Output of a DFT surrogate

1. triclinic Sc₁₆Pd₇FeIr₈O₄₈ (space group P-1, triclinic): ML-r²SCAN+U predicted band gap Eg 0.4 eV
2. melt-quenched amorphous aluminum indium oxide (In/(Al+In) = 0.49): ML-r²SCAN with HSE06's shift (remark: a learned potential made the glass; this method failed a lab check) predicted band gap energy by the Tauc method 3.1 eV
3. Cs4Cu3Cl10 (space group I4/mmm): ML-r2SCAN ΔEf -1.5 eV atom⁻¹
4. orthorhombic Mg₂GaSbN₄ (space group Pmn2₁, orthorhombic), carbon substitutional on nitrogen: ML-DD-RSH-CAM (remark: further charges may be stable) (0/−) thermodynamic transition level above the valence band edge 2.3 eV
5. Fm-3m TmN(100) on P63/mmc Ti2InN(0001): ML-r²SCAN+rVV10 (remark: this method failed a lab check) work per unit area to separate the interface into two free surfaces 2.4 J/m^2
6. monoclinic ScHf₂Sb (space group Cc, monoclinic), (010) slab: ML-r2SCAN surface energy σ 1.4 J/m^2
7. melt-quenched amorphous YAlTiOx (Y:Al:Ti = 43:30:27): ML-r2SCAN (remark: a learned potential made the glass) predicted bandgap energy with band tails included 3.5 eV
8. triclinic Ba₈Hf₇ZrO₂₄ (space group P1, triclinic): ML-r2SCAN hole effective mass mh* 2.6 m_e
9. CaAg2GeSe4 (space group I-42m): ML-HSE06 ΔEf -0.7 eV atom⁻¹
10. orthorhombic Tl₃PaS₄ (space group Cmmm, orthorhombic): ML-r²SCAN+rVV10 hole effective mass mh* 0.5 m_e
11. crystalline Ru₃Ir on a-Al₂O₃: ML-r2SCAN (remark: a learned potential made the glass) W_sep (unrelaxed) 1.3 J/m^2
12. melt-quenched amorphous Bi–Si–Te (27 at.% Bi, 31 at.% Si and 42 at.% Te): ML-r²SCAN+rVV10 (remark: a learned potential made the glass) mass per unit volume 5.3 g/cm³